Machine-learning estimates, not calculations

Task: estimate the ML-HSE06 result for a complex of a Na_Cu substitution and a H interstitial in cuprite Cu2O (remark: shallow levels aren't counted).
Answer: ε(0/-1) measured down from the conduction band edge 0.53 eV

Q: What does ML-predicted HSE06 give for substitutional Re on the W sublattice paired with an extra, interstitial Be atom in bulk 2H-WS2?
A: The binding energy (positive if they attract) (Fermi level at mid-gap) is 0.24 eV.

Q: What does ML-predicted HSE06 give for Re on the Mo sublattice immediately neighbouring the Re-on-Mo substitution in bulk 2H-MoS2 (remark: shallow levels aren't counted)?
A: The transition level above valence band (+2/+1) is 0.43 eV.

Task: estimate the estimated HSE06 result for the As_Ge-Cl_O pair in rutile GeO2.
Answer: binding energy for all-neutral constituents 1.22 eV

Q: What does estimated HSE06 give for P at a Se site next to P at a Se site in 2H-WSe2 in P63/mmc?
A: The binding energy (positive if they attract) (P_Se(0) + P_Se(0) → P_Se–P_Se(0)) is 0.46 eV.

Q: What does ML-estimated HSE06 give for Mg at a site normally held by Sc adjacent to one Ca atom in place of a host Sc atom in cubic Sc2O3 in Ia-3 (remark: shallow levels aren't counted)?
A: The thermodynamic charge transition level (0/-2) from the valence band is 1.21 eV.

Task: estimate the ML-estimated HSE06 result for In on interstitial sites with charge +1 in ZnSe (zinc-blende).
Answer: rate-limiting migration barrier 0.96 eV

Task: estimate the ML-r2SCAN result for In interstitial, q = +1 in HfO2 (polar orthorhombic).
Answer: energy barrier for diffusion (excluding formation) 1.67 eV

Q: What does ML-estimated HSE06 give for Ti at a site normally held by Zr in the first coordination shell of La substituting for Hf in HfZrO4 in Pc (an ordered alloy)?
A: The binding energy at E_F = the host's own trapped hole's level is 0.13 eV.

Task: estimate the estimated HSE06 result for N on C's site next to Te on C's site in 3C-SiC.
Answer: reaction energy gain for N_C(+1) + Te_C(+2) + e⁻ → N_C–Te_C(+2) -0.32 eV

Task: estimate the ML-predicted HSE06 result for Fe on the Al sublattice directly beside an empty Al lattice site in w-AlN.
Answer: binding energy of the complex formed via Fe_Al(-1) + v_Al(-3) → Fe_Al–v_Al(-4) -1.28 eV

Task: estimate the ML-predicted HSE06 result for aluminum at a zirconium site paired with phosphorus substituting for zirconium in monoclinic ZrO2 (remark: shallow levels aren't counted).
Answer: transition level above valence band (+2/+1) 0.59 eV

Q: What does ML-estimated r2SCAN give for Se atom at an interstitial site, q = -2 in Al2O3 (θ-phase)?
A: The energy barrier for diffusion (excluding formation) is 1.27 eV.

Task: estimate the surrogate HSE06 result for Be on Ca's site next to Mg on Ca's site in fluorite CaF2 (remark: shallow levels aren't counted).
Answer: position of the 0/-1 level above the VBM 8.61 eV

Task: estimate the ML-HSE06 result for La substituting for Zn and Mg substituting for Zn side by side in wurtzite ZnO.
Answer: complex binding energy for total charge +1 0.02 eV

Task: estimate the surrogate HSE06 result for one Be atom in place of a host Ga atom and one Mn atom in place of a host Ga atom side by side in zinc-blende GaAs.
Answer: binding energy of the neutral pair 0.37 eV